README: all listed values are machine-learned estimates of what the stated method would give and should not be cited as calculations or measurements. Some random noise has been added.

Result for interstitial C at the junction of Mo (bcc) and Si (111) (remark: an idealized interface), surrogate r2SCAN meta-GGA level, interfacial segregation energy (energy at the preferred interface site, taking the semiconductor interior as zero): -2.80 eV.
What does surrogate HSE06 hybrid DFT give for the interstitial-to-cluster binding energy of N at an interstitial site added to a vacant site bordered by three Te in substitutional positions in α-Ge (remark: all defects neutral)? 1.1 eV.
This section concerns one P atom in place of a host Si atom where Cu meets Si (111) (remark: an idealized interface), whose segregation energy per dopant atom in surrogate r2SCAN meta-GGA is -0.8 eV.
Question: For Mn in an interstitial position complexed with a Ti dopant on an In site in cubic In₂O₃, what is the E_b (isolated defects minus complex) for neutral defects in surrogate HSE06 hybrid DFT? Answer: 0.5 eV.
The short answer is that the surrogate HSE06 hybrid DFT cluster binding energy (isolated neutral vacancy and dopants minus the neutral cluster) for a vacancy decorated with two B and one Sb on adjacent substitutional sites in Ge is 1.9 eV.
